triclinic ZnSn2Cl6 in P1
functional: ML-r²SCAN
heat of formation: -1.2 eV/atom